{"compound": "YNi3/GaAs (110) Schottky junction", "method": "ML-r²SCAN", "interfacial energy γ [J m-2]": -0.2}
{"compound": "MgIn on ZnO(10-10)", "method": "ML-r²SCAN", "interfacial energy γ [J m-2]": -3.1}
{"compound": "TiN on 4H-SiC(000-1)", "method": "ML-r²SCAN", "interfacial energy γ [J m-2]": 1.2}
{"compound": "MgLa on Ge(110)", "method": "ML-r²SCAN", "interfacial energy γ [J m-2]": -1.9}
{"compound": "Hf2Pd/Si (001) Schottky junction, with Ti segregated at the interface", "method": "ML-r²SCAN", "interfacial energy γ [J m-2]": 0.1}
{"compound": "NiZn/Si (111) Schottky junction", "method": "ML-r²SCAN", "interfacial energy γ [J m-2]": 0.1}
{"compound": "TaAl3/AlN (0001) Schottky junction", "method": "ML-r²SCAN", "interfacial energy γ [J m-2]": 1.9}
{"compound": "Ti2Pd/AlGaSb2 (001) Schottky junction", "method": "ML-r²SCAN", "interfacial energy γ [J m-2]": 0.4}